Output of a DFT surrogate (not calculations):

Compound & Symmetry & Case & Functional & Remark & Result \\
\hline
Al$_{6}$Ag$_{8}$Cu$_{3}$Ca$_{2}$(0001) & R$\bar{3}$m & - & ML-r2SCAN & - & surface energy 1.04 J/m2 \\
Ga$_{4}$C$_{3}$ & R$\bar{3}$m & - & ML-rev-vdW-DF2 & - & formation energy 0.20 eV/atom \\
BiSrSbTe & R3m & - & ML-r2SCAN and r2SCAN+rVV10 & - & electronic permittivity 17.3 \\
BeWHfB$_{3}$ & Pbam & - & ML-HSE06 & - & formation energy -0.63 eV/atom \\
Rh$_{5}$As & Cmmm & - & ML-r2SCAN & - & plasma frequency 4.32 eV \\
KNbO$_{3}$/Ba$_{0.5}$Sr$_{0.5}$Zr$_{0.25}$Ti$_{0.75}$O$_{3}$ heterojunction on a (001) KTaO$_{3}$ substrate & - & - & an ML model of a dielectric-dependent hybrid + SOC & this method failed a lab check & hole barrier from the first layer into the second 0.01 eV \\
Y4Si2O7S3 & I41/amd & Mg on Y's site & ML-HSE06 & further charges may be stable & transition level above valence band (0/-1) 0.64 eV \\
ordered PdGa$_{0.5}$Al$_{0.5}$(102) & P4/mmm & - & ML-PBEsol & - & work function 4.82 eV \\
Pt(001) on top of WO$_{3}$($\bar{1}$01) (monoclinic tungsten trioxide structure) & - & - & ML-r2SCAN+rVV10 with HSE06 band edges & - & electron barrier 0.11 eV \\
ZrTh$_{3}$Ag$_{8}$Te$_{12}$(100) & C2 & - & ML-r2SCAN & - & surface energy 0.30 J/m2 \\
Hf$_{5}$N$_{4}$(31$\bar{2}$) & C2/m & - & ML-r2SCAN & - & surface energy 1.64 J/m2 \\
Ni$_{3}$B on a CdTe(001) substrate & - & - & ML-r2SCAN with HSE06 band edges & this method failed a lab check & electron barrier 0.47 eV \\
ScV6Ga6 & Immm & - & ML-r2SCAN & - & predicted band gap 0.00 eV \\
amorphous AlPO4 on GaN & - & - & ML-r2SCAN with hybrid band edges & a learned potential made the glass; this method failed a lab check & electron barrier 4.22 eV \\
monoclinic Y$_{2}$MoO$_{6}$(110) contacted by cubic TiN(100) & - & - & ML-r2SCAN+rVV10 with HSE06 band edges & this method failed a lab check & electron barrier 0.35 eV \\
amorphous Zr$_{0.65}$Si$_{0.35}$O$_{2}$ & - & - & ML-r2SCAN+rVV10 & a learned potential made the glass & density 4.34 g/cm³ \\
Ag$_{2}$RaO$_{4}$ & I4$_{1}$/a & - & ML-HSE06, on the structure from r2SCAN+U & - & electronic permittivity 5.99 \\
Th3S2 & P-1 & (01-2) surface & ML-r2SCAN & - & work function 2.84 eV \\
amorphous Sr0.7Rh0.3O0.84N0.21 on Si & - & - & ML-r2SCAN with hybrid band edges & a learned potential made the glass; this method failed a lab check & electron barrier 0.66 eV \\
C$_{10}$H$_{12}$CuN$_{6}$S$_{2}$ & P2$_{1}$/c & - & ML-r2SCAN & - & electronic permittivity by r2SCAN 3.09 \\
WSi$_{2}$ on a F-terminated diamond(100) substrate & - & - & ML-r2SCAN with HSE06 band edges & this method failed a lab check & electron barrier 1.79 eV \\
amorphous Si$_{0.53}$Hf$_{0.47}$O$_{2}$ & - & - & ML-r2SCAN+rVV10 & a learned potential made the glass & Young's modulus 87 GPa \\
a-Nb$_{0.9}$Sc$_{0.1}$O$_{2.4}$ on 4H-SiC & - & - & ML-r2SCAN with hybrid band edges & a learned potential made the glass; this method failed a lab check & electron barrier -0.16 eV \\
bilayer TaNi2Se3 & - & - & ML-r2SCAN+rVV10 & this method failed a lab check & work of separation 0.343 J/m² \\
AgTaO$_{3}$/SrSnO$_{3}$ heterojunction on a (001) SrTiO$_{3}$ substrate & - & - & an ML model of a dielectric-dependent hybrid + SOC & this method failed a lab check & electron barrier from the first layer into the second 0.20 eV \\
tetragonal Pb$_{2}$ZrTiO$_{6}$(110) [perovskite (100)] contacted by orthorhombic Cu$_{2}$SnTe$_{3}$(121) & - & - & ML-r2SCAN+rVV10 with HSE06 band edges & this method failed a lab check & electron barrier 1.45 eV \\
Sr$_{2}$P$_{3}$Cl & P1 & - & ML-r2SCAN & - & hole mass 1.63 m_e \\
largely disordered HfPt electrode on a-SiO$_{2}$ & - & - & ML-r2SCAN & a learned potential made the glass; this method failed a lab check & effective work function 3.73 eV \\
Na on GaN(000-1) & - & - & ML-r2SCAN & - & interface energy 1.44 J/m² \\
PdMg$_{4}$La & Fmm2 & - & ML-r2SCAN & - & phonon-limited resistivity at 300 K 43.9 μΩ cm \\
C$_{19}$H$_{13}$N$_{3}$ & P$\bar{1}$ & - & ML-r2SCAN+rVV10 & - & bulk modulus 12.3 GPa \\
NbFeTe$_{3}$ in bilayer form & - & - & ML-r2SCAN+rVV10 & this method failed a lab check & work of separation 0.336 J/m² \\